# Surrogate-model predictions for real and hypothetical materials (not calculations)

| Crystal | Space group | System | Method | Remark | (−1/0) level relative to the valence band maximum [eV] |
|---|---|---|---|---|---|
| Sr2MgGe2O7 | P-421m | Ga on Ge's site | ML-r²SCAN with HSE06 band edges | further charges may be stable | 1.68 |
| Hf₃ZrO₈ | I4̄2m | scandium-for-zirconium substitution | ML-HSE | further charges may be stable | 0.76 |
| MgNb₂O₆ | P3̄1m | hydrogen interstitial | ML-DD-RSH-CAM | further charges may be stable | 5.20 |
| AgGa3P2Se2 | P-4m2 | As on P's site | ML-DD-RSH-CAM | further charges may be stable | 1.52 |